According to ML-r2SCAN+rVV10, Ba(110) on MgF2(101) (rutile structure) (remark: this method failed a lab check) has a work of separation of 0.62 J/m².
At the ML-r2SCAN+rVV10 with HSE06 band edges level, monolayer GeS on Ru(0001) (remark: this method failed a lab check) shows an electron barrier of 0.87 eV.